Machine-learning estimates, not calculations

hexagonal YCu5(10-10)/tetragonal TiSb2(110) interface
functional: surrogate r2SCAN+rVV10
work of separation: 2.24 J/m²

tetragonal BaNb4O6(100)/cubic CuI(100) interface
functional: surrogate r2SCAN+rVV10
remark: this method failed a lab check: work of separation
work of separation: 1.24 J/m²

Fd-3m LiZn(100) on Pm-3m TiTc(100)
functional: surrogate r2SCAN+rVV10
work of separation: 3.34 J/m²

half-Heusler VFeSb(110)/orthorhombic AgCuS(010) interface
functional: surrogate r2SCAN+rVV10
work of separation: 2 J/m²